Surrogate-model predictions

rhombohedral CdCl2(0001) with a cubic KBr(100) overlayer was studied in ML-estimated r2SCAN+rVV10, where its work of separation equals 0.2 J/m².
the Fe(110)/C-terminated Ti3AlC(001) (antiperovskite structure) interface was studied in ML-estimated r2SCAN+rVV10 (remark: this method has passed no lab check, and failed one on pairs that react), where its work of separation equals 4 J/m².
trigonal SnS2(0001) with a cubic Ba3SnO(110) overlayer was studied in ML-estimated r2SCAN+rVV10 (remark: this method failed a lab check: work of separation), where its work of separation equals 1 J/m².
tetragonal CoSn2(100) with a cubic ZrN(100) overlayer was studied in ML-estimated r2SCAN+rVV10, where its work of separation equals 1.5 J/m².
Within ML-estimated r2SCAN+rVV10, monoclinic Ba3As14(010) with a rhombohedral KNdTe2(10-14) overlayer is found to have a work of separation of 0.4 J/m².
Within ML-estimated r2SCAN+rVV10, Fm-3m Cu(111) on P63/mmc Ti3AlC2(0001) is found to have a work of separation of 4.2 J/m².
Within ML-estimated r2SCAN+rVV10, cubic ZnS(100) with a rhombohedral perovskite LaCuO3(01-12) overlayer (remark: this method failed a lab check: work of separation) is found to have a work of separation of 1.4 J/m².
Within ML-estimated r2SCAN+rVV10, half-Heusler YNiSb(100) with a cubic ScPtSb(100) overlayer is found to have a work of separation of 2.3 J/m².